crystal	space group	functional	min(E$_{non}$-FM) − E$_{FM}$ [meV per magnetic atom]
rhombohedral Fe$_{6}$Ni$_{3}$O$_{15}$Se	R3c	ML-r²SCAN+U	-188
tetragonal Ba$_{4}$FMn$_{2}$O$_{11}$Zn$_{2}$	P4$_{2}$/mmc	ML-r2SCAN meta-GGA	0